Surrogate-model predictions

TiSi₂(001) (Cmcm)/TaN(10-10) (P-6m2) interface | ML-predicted r2SCAN+rVV10 | work of separation 2.34 J/m²
orthorhombic YGe₃(001)/body-centered cubic Na(100) interface | ML-predicted r2SCAN+rVV10 | work of separation 1.14 J/m²
orthorhombic Ru₂Si(001)/orthorhombic Au₂O₃(010) interface | ML-predicted r2SCAN+rVV10 (remark: this method failed a lab check: work of separation) | work of separation 3.65 J/m²
cubic ThO₂(111)/orthorhombic BaZnOS(011) interface | ML-predicted r2SCAN+rVV10 | work of separation 0.74 J/m²
P-3m1 CaCd2As2(0001) on Fd-3m Si(110) | ML-predicted r2SCAN+rVV10 | work of separation 1.22 J/m²
P6422 TaSi2(0001) on P-6m2 GaSe(0001) | ML-predicted r2SCAN+rVV10 (remark: this method failed a lab check: work of separation) | work of separation 0.56 J/m²
tetragonal InBi(001)/cubic YPd₃(111) interface | ML-predicted r2SCAN+rVV10 | work of separation 1.88 J/m²
face-centered cubic Au(110)/orthorhombic Ag₂SO₄(011) interface | ML-predicted r2SCAN+rVV10 (remark: this method failed a lab check: work of separation) | work of separation 1.24 J/m²
cubic GaAs(100)/half-Heusler LiAlSi(100) interface | ML-predicted r2SCAN+rVV10 | work of separation 2.84 J/m²
Fm-3m Cu(100) on Pm-3m KMgF3(110) | ML-predicted r2SCAN+rVV10 (remark: this method failed a lab check: work of separation) | work of separation 0.51 J/m²
Fm-3m TbAs(100) on P63/mmc Zr3Al3C5(0001) | ML-predicted r2SCAN+rVV10 | work of separation 1.56 J/m²
cubic BaNbO₃(100)/cubic YMg(110) interface | ML-predicted r2SCAN+rVV10 | work of separation 1.81 J/m²
body-centered cubic Li(100)/α-V₃S(110) interface | ML-predicted r2SCAN+rVV10 | work of separation 1.56 J/m²
hexagonal Co(10-11)/rhombohedral ZnPtF₆(01-12) interface | ML-predicted r2SCAN+rVV10 (remark: this method failed a lab check: work of separation) | work of separation 0.97 J/m²
orthorhombic Bi₂GeO₅(100)/cubic K₂Se(110) interface | ML-predicted r2SCAN+rVV10 | work of separation 0.94 J/m²
I41/a SrWO4(101) on I41/amd NbBO4(110) | ML-predicted r2SCAN+rVV10 | work of separation 0.31 J/m²
TiAl(101) on Mo2N(101) (anti-anatase structure) | ML-predicted r2SCAN+rVV10 (remark: this method has passed no lab check, and failed one on pairs that react) | work of separation 4.21 J/m²
orthorhombic WP₂(111)/orthorhombic YSi(010) interface | ML-predicted r2SCAN+rVV10 | work of separation 2.39 J/m²
Fm-3m Pt(111) on Fm-3m RbCl(100) | ML-predicted r2SCAN+rVV10 (remark: this method failed a lab check: work of separation) | work of separation 0.53 J/m²
Cmcm BaPd(010) on P21/c TaON(11-1) | ML-predicted r2SCAN+rVV10 (remark: this method failed a lab check: work of separation) | work of separation 1.08 J/m²
hexagonal PdTe(10-11)/hexagonal Zn(0001) interface | ML-predicted r2SCAN+rVV10 | work of separation 1.41 J/m²
Fd-3m MgCu2(111) on R-3c Ti2O3(01-12) | ML-predicted r2SCAN+rVV10 | work of separation 1.54 J/m²
cubic Nb₃Al₂C(110)/cubic V₃Sn(110) interface | ML-predicted r2SCAN+rVV10 | work of separation 5.17 J/m²
cubic Ti₂C(100)/matlockite-type BaHCl(001) interface | ML-predicted r2SCAN+rVV10 (remark: this method failed a lab check: work of separation) | work of separation 0.62 J/m²
orthorhombic AuSn₄(110)/trirutile MgSb₂O₆(001) interface | ML-predicted r2SCAN+rVV10 (remark: this method failed a lab check: work of separation) | work of separation 2.16 J/m²
cubic SrTl(100)/defect chalcopyrite ZnAl₂Se₄(100) interface | ML-predicted r2SCAN+rVV10 (remark: this method failed a lab check: work of separation) | work of separation 1.27 J/m²
Cu3Au-type HfIr₃(100)/face-centered cubic Pt(110) interface | ML-predicted r2SCAN+rVV10 | work of separation 5.47 J/m²
tetragonal SrGa₄(101)/cubic CsH(100) interface | ML-predicted r2SCAN+rVV10 (remark: this method failed a lab check: work of separation) | work of separation 0.81 J/m²
cubic NbC(100)/trigonal PtS₂(0001) interface | ML-predicted r2SCAN+rVV10 (remark: this method failed a lab check: work of separation) | work of separation 1.02 J/m²
rutile-type IrO₂(101)/rhombohedral Ni₃S₂(10-11) interface | ML-predicted r2SCAN+rVV10 | work of separation 1.36 J/m²
rhombohedral perovskite LaCuO₃(11-20)/cubic CoAl(110) interface | ML-predicted r2SCAN+rVV10 | work of separation 3.84 J/m²
cubic YMg(100)/hexagonal ZnO(10-10) interface | ML-predicted r2SCAN+rVV10 (remark: this method failed a lab check: work of separation) | work of separation 2.46 J/m²